Neural-network predictions for known or invented materials (not simulated directly):

hexagonal Ge3P4 (P63/m, #176), phosphorus-on-germanium antisite defect (P_Ge)
functional: ML-hybrid DFT (HSE06)
remark: further charges may be stable
charge-state transition level (0/1-) referenced to the VBM: 1.13 eV

orthorhombic SnBeAsP (I212121, #24), substitutional carbon impurity at the arsenic site (C_As)
functional: ML-DD-RSH-CAM
remark: further charges may be stable
charge-state transition level (0/1-) referenced to the VBM: 0.01 eV

In$_{3}$AlAs$_{4}$ (P-43m), substitutional Sm impurity at the In site
functional: ML-hybrid DFT (HSE06)
remark: further charges may be stable; 4f levels left out
charge-state transition level (0/1-) referenced to the VBM: 1.56 eV

cubic Sr2NF (Fd-3m, #227), substitutional carbon impurity at the nitrogen site (C_N)
functional: ML-DD-RSH-CAM
remark: further charges may be stable
charge-state transition level (0/1-) referenced to the VBM: 2.70 eV

Y2Si2O7 (P21/c), Al on Si's site
functional: ML-r2SCAN with HSE06 band edges
remark: further charges may be stable
charge-state transition level (0/1-) referenced to the VBM: 1.26 eV

Mg2Cd2GePbS6 (P-1), Cl on S's site
functional: ML-r2SCAN+rVV10 with HSE06 band edges
remark: further charges may be stable
charge-state transition level (0/1-) referenced to the VBM: 1.90 eV

Ba3GeO (Pnma), Ge on O's site
functional: ML-DD-RSH-CAM
remark: further charges may be stable
charge-state transition level (0/1-) referenced to the VBM: 0.34 eV

hexagonal tin sulfide SnS2 (P63mc, #186), substitutional vanadium impurity at the tin site
functional: ML-DD-RSH-CAM
remark: further charges may be stable
charge-state transition level (0/1-) referenced to the VBM: 1.50 eV

Hf2ZrS9 (P21/m), P on S's site
functional: ML-hybrid DFT (HSE06)
remark: further charges may be stable
charge-state transition level (0/1-) referenced to the VBM: 1.14 eV

orthorhombic Li2KBO3 (Pmmn, #59), substitutional nitrogen impurity at the oxygen site (N_O)
functional: ML-DD-RSH-CAM
remark: further charges may be stable
charge-state transition level (0/1-) referenced to the VBM: 5.26 eV

scheelite-type KIO4, substitutional nitrogen impurity at the oxygen site (N_O)
functional: ML-r2SCAN with HSE06 band edges
remark: further charges may be stable
charge-state transition level (0/1-) referenced to the VBM: 3.12 eV

monoclinic CdMg2SiTeSe3 (Cm, #8), tellurium vacancy defect (Vac_Te)
functional: ML-DD-RSH-CAM
remark: further charges may be stable
charge-state transition level (0/1-) referenced to the VBM: 2.26 eV